Surrogate-model predictions for real and hypothetical materials

ML-r2SCAN meta-GGA run on Ti2P4Ga3 in P-3m1 (remark: probably metallic, and in good metals electrons carry most of the heat) finished: minimum lattice thermal conductivity = 1.02 W/(m K)
ML-r2SCAN meta-GGA run on Pd3Al3In2 in Pmmm (remark: probably metallic, and in good metals electrons carry most of the heat) finished: minimum lattice thermal conductivity = 0.771 W/(m K)
ML-r2SCAN meta-GGA run on Cs2SrPu2O7 in I4/mmm finished: minimum lattice thermal conductivity = 0.680 W/(m K)
ML-r2SCAN meta-GGA run on GdNb2N6 in P-1 finished: minimum lattice thermal conductivity = 1.38 W/(m K)
ML-r2SCAN meta-GGA run on TaCoRh in P63/mmc (remark: probably metallic, and in good metals electrons carry most of the heat) finished: minimum lattice thermal conductivity = 1.03 W/(m K)
ML-r2SCAN meta-GGA run on Mg2Ni5Pd5Pt4 in I4/mmm (remark: probably metallic, and in good metals electrons carry most of the heat) finished: minimum lattice thermal conductivity = 0.92 W/(m K)
ML-r2SCAN meta-GGA run on Y6TaIn3S7Cl2O8 in P-1 finished: minimum lattice thermal conductivity = 0.84 W/(m K)
ML-r2SCAN meta-GGA run on LaYAg2C2 in P3m1 (remark: probably metallic, and in good metals electrons carry most of the heat) finished: minimum lattice thermal conductivity = 0.713 W/(m K)